Rough figures, taken from calculations and perturbed at random

wurtzite GaN, Ge at a site normally held by Ga with Ca occupying one Ga site as its nearest neighbour / approximate HSE06 / transition level above valence band (+1/0) 0.39 eV
zinc-blende CdTe, substitutional Al on the Cd sublattice diffusing with a Cd vacancy, q = -1 / approximate r2SCAN / hopping barrier for long-range diffusion (in all three dimensions) 1.99 eV
InP (F-43m), interstitial Ti diffusion, zinc-blende, charge +4 / approximate r2SCAN / migration enthalpy (in all three dimensions) 2.21 eV
4H-SiC, H(i)^-1 / approximate r2SCAN / migration barrier (within the (0 0 1) plane) 2.91 eV
monoclinic ZrO2, Al on Zr's site next to Ge on Zr's site / approximate HSE06 (remark: the host may rearrange around Al_Zr–Ge_Zr(+2); the host may rearrange around Al_Zr(+1)) / association energy for Al_Zr(+1) + Ge_Zr(+1) → Al_Zr–Ge_Zr(+2) 0.44 eV
β-Ga2O3 (C2/m), substitutional Ge on the Ga sublattice beside Al in place of one Ga atom / approximate HSE06 / defect-pair binding energy for Al_Ga(0) + Ge_Ga(+1) → Al_Ga–Ge_Ga(+1) 0.27 eV
wurtzite ZnO, -2 state of Ca on the Zn site paired with a Zn vacancy / approximate r2SCAN / activation energy for migration (within the (0 0 1) plane) 1.11 eV
Hf0.5Zr0.5O2 in hafnia's polar orthorhombic form, with Hf and Zr in alternate (001) planes, Ga occupying one Hf site as a nearest neighbour of a single Ga atom replacing Hf / approximate HSE06 / binding energy when E_F lies at mid-gap 0.18 eV
bulk 2H-WS2, one H atom in an interstitial position in the first coordination shell of Mo substituting for W / approximate HSE06 / energy released by the reaction Mo_W(0) + H_i(-1) → Mo_W–H_i(-1) 0.3 eV
bulk 2H-MoS2, O on the S sublattice directly beside a single C atom replacing S / approximate HSE06 (remark: C_S–O_S(0) has its parts in two layers) / neutral binding energy -0.04 eV
YF3 (Pnma), Cu migration by the interstitial mechanism, orthorhombic, charge +2, unpaired electrons: 1 / approximate r2SCAN / hopping barrier for long-range diffusion (along [0 1 0]) 1.6 eV
silicon, Sb at a site normally held by Si with Te at a site normally held by Si as its nearest neighbour / approximate HSE06 / transition level above valence band (+3/+2) 0.23 eV
h-BN (P63/mmc), C on the B sublattice and a single O atom replacing N on neighbouring sites / approximate HSE06 / transition level above valence band (+2/+1) 1.45 eV
fluorite CaF2, V_Ca-V_F complex / approximate HSE06 / binding energy (attraction positive) for v_Ca(-1) + v_F(+1) → v_Ca–v_F(0) 0.96 eV
sphalerite (ZnS), nearest-neighbor pair of the Zn vacancy and a vacant S site / approximate HSE06 / E_B (neutral) 3.35 eV
monoclinic HfO2, complex of a C_O substitution and fluorine replacing an oxygen atom / approximate HSE06 / distance of the +4/+2 level below the conduction band 3.02 eV